* HfO2 (P21/c), interstitial H, in the growth that favours it most: ML-r²SCAN with HSE06 band edges (remark: further charges may be stable) formation energy with Fermi level at valence band top (charge +1) -1.8 eV
* ZrNiSn (F4̄3m), point defect P_Sn, at the chemical potential limit most favorable to the defect: ML-r²SCAN with HSE06 band edges (remark: further charges may be stable) formation energy with Fermi level at valence band top (charge +1) 0.1 eV
* In₂S₃ (I4₁md), point defect V_S, at the chemical potential limit most favorable to the defect: ML-r²SCAN+rVV10 with HSE06 band edges (remark: further charges may be stable) formation energy with Fermi level at valence band top (charge +1) 0.5 eV
* Ga₄Hf₃Sn₂O₁₆ (C2/m), point defect Co_Hf, at the chemical potential limit most favorable to the defect: ML-r²SCAN with HSE06 band edges (remark: further charges may be stable) formation energy with Fermi level at valence band top (charge +1) 1.6 eV
* ordered In₀.₂₅Al₀.₇₅As (P4̄3m), point defect Pd_In, at the chemical potential limit most favorable to the defect: ML-r²SCAN+rVV10 with HSE06 band edges (remark: further charges may be stable) formation energy with Fermi level at valence band top (charge +1) 1.9 eV
* LiCuAl₂S₄ (I4̄2m), point defect F_S, at the chemical potential limit most favorable to the defect: ML-r²SCAN with HSE06 band edges (remark: further charges may be stable) formation energy with Fermi level at valence band top (charge +1) 0.6 eV
* Sr₂CrN₃ (P1̄), point defect Si_N, at the chemical potential limit most favorable to the defect: ML-r²SCAN with HSE06 band edges (remark: further charges may be stable) formation energy with Fermi level at valence band top (charge +1) 2.6 eV
* NaPtSe₃ (P2₁/c), point defect F_Se, at the chemical potential limit most favorable to the defect: ML-r²SCAN+rVV10 with HSE06 band edges (remark: further charges may be stable) formation energy with Fermi level at valence band top (charge +1) 1.4 eV